Bi2As3P3O18 [R-3m, No. 166], at T = 300 K
functional: ML-r²SCAN
lattice thermal diffusivity (D_lat): 1.4 mm²/s

NaSi3O5 [Fm-3m, No. 225], at T = 300 K
functional: ML-r²SCAN
lattice thermal diffusivity (D_lat): 2.2 mm²/s

SnGe3S4 [Pm, No. 6], at T = 300 K
functional: ML-r2SCAN+rVV10
lattice thermal diffusivity (D_lat): 2.0 mm²/s

Zr2RuPdSb2 [I-42d, No. 122], at T = 300 K
functional: ML-r²SCAN
lattice thermal diffusivity (D_lat): 7 mm²/s